Approximate values from a learned model for possibly hypothetical materials.

[ML-r2SCAN] Ir3Ga2Al (No. 123), pair of Al_Ga and Ga_Al antisite defects, charge: 0: site-exchange energy for two neighboring atoms = -0.05 eV
[ML-DD-RSH-CAM] NiAu2F8 (No. 43), point defect V_F (remark: further charges may be stable): acceptor level (0/−) above E_v = 5.82 eV
[ML-r²SCAN with HSE06's shift] amorphous Si28Sb7As50Te15 (remark: a learned potential made the glass; this method failed a lab check): predicted Tauc bandgap E_g = 0.86 eV
[ML-HSE06 with spin–orbit coupling] In0.25Ga0.75As/In0.4375Al0.5625As on InP(001) (remark: this method failed a lab check): VBO (In0.25Ga0.75As relative to In0.4375Al0.5625As) = 0.39 eV